Surrogate-model predictions for possibly hypothetical materials.

ML-hybrid DFT (HSE06) run on monoclinic PbHf2TiO8 (space group P2) finished: estimated energy band gap = 3.78 eV
ML-hybrid DFT (HSE06) run on rhombohedral Bi2VSe2Te4 (space group R3m) finished: estimated energy band gap = 0.00 eV
ML-DD-r2SCANH with spin-orbit coupling run on monoclinic Na2S3 (space group C2/c) finished: estimated energy band gap = 3.08 eV
ML-hybrid DFT (HSE06) run on rhombohedral Na2Ga2Te3 (space group R32) finished: estimated energy band gap = 1.79 eV
ML-hybrid DFT (HSE06) run on tetragonal MnPBr (space group P4_1) finished: estimated energy band gap = 1.49 eV
ML-hybrid DFT (HSE06) run on tetragonal Ag2TeI4 (space group I4/m) finished: estimated energy band gap = 2.24 eV
ML-G0W0 with spin-orbit coupling run on Sr2GeO4 (space group I4/mmm) finished: estimated energy band gap = 5.39 eV
ML-hybrid DFT (HSE06) run on rhombohedral Rb3CeAc3O8 (space group R-3m) finished: estimated energy band gap = 4.07 eV
ML-GW (G₀W₀@r2SCAN) run on monoclinic Hf3O3N2 (space group Cm) finished: estimated energy band gap = 4.91 eV
ML-hybrid DFT (HSE06) run on monoclinic Mg3Ta2AgTe8 (space group Pm) finished: estimated energy band gap = 0.00 eV
ML-hybrid DFT (HSE06) run on trigonal Al8P6Te3 (space group P3m1) finished: estimated energy band gap = 0.95 eV
ML-hybrid DFT (HSE06) run on Ag2ScF6 (space group Pnnm) finished: estimated energy band gap = 0.20 eV
ML-hybrid DFT (HSE06) run on monoclinic Ni2CuBi4 (space group C2/m) finished: estimated energy band gap = 0.00 eV
ML-DD-RSH-CAM with spin-orbit coupling run on monoclinic MgMn3O4 (space group Cm) finished: estimated energy band gap = 3.74 eV
ML-hybrid DFT (HSE06) run on orthorhombic Li8P2Se (space group Immm) finished: estimated energy band gap = 2.04 eV
ML-hybrid DFT (HSE06) run on orthorhombic ZnNiPdO4 (space group Imma) finished: estimated energy band gap = 1.31 eV
ML-hybrid DFT (HSE06) run on Zr5As2Te4 (space group R-3m) finished: estimated energy band gap = 0.00 eV
ML-hybrid DFT (HSE06) run on monoclinic Ca(IO3)2 (space group P2_1) finished: estimated energy band gap = 5.19 eV
ML-DD-RSH-CAM with spin-orbit coupling run on monoclinic BaYAlPtO6 (space group Pc) finished: estimated energy band gap = 4.44 eV
ML-evGW0 run on monoclinic Zn3O2S (space group P2_1) finished: estimated energy band gap = 3.11 eV
ML-evGW0 run on orthorhombic SrCdSiSe4 (space group Ama2) finished: estimated energy band gap = 3.82 eV
ML-hybrid DFT (HSE06) run on orthorhombic AmCd3As3 (space group Fmm2) finished: estimated energy band gap = 0.00 eV
ML-hybrid DFT (HSE06) run on tetragonal MgMnFeC2 (space group P4/mmm) finished: estimated energy band gap = 0.00 eV
ML-hybrid DFT (HSE06) run on TlAcMnSe3 (space group Cmcm) finished: estimated energy band gap = 2.67 eV
ML-hybrid DFT (HSE06) run on Ta12Te7Se (space group Cc) finished: estimated energy band gap = 0.00 eV
ML-hybrid DFT (HSE06) run on YAlGeAs2Pt2 (space group P1) finished: estimated energy band gap = 0.05 eV
ML-hybrid DFT (HSE06) run on Nb7Ag12 (space group C2/m) finished: estimated energy band gap = 0.00 eV
ML-hybrid DFT (HSE06) run on orthorhombic La21Pu4Te2C9I34 (space group Immm) finished: estimated energy band gap = 0.00 eV
ML-hybrid DFT (HSE06) run on triclinic Ca10(VO4)6(CO3) (space group P1) finished: estimated energy band gap = 5.01 eV
ML-HSEsol run on orthorhombic Ba3Ga2As4 (space group Pnnm) finished: estimated energy band gap = 0.76 eV
ML-hybrid DFT (HSE06) run on InRh2SiTe4 (space group I-42m) finished: estimated energy band gap = 0.00 eV
ML-hybrid DFT (HSE06) run on orthorhombic Fe2GeB4PbS12 (space group Amm2) finished: estimated energy band gap = 2.11 eV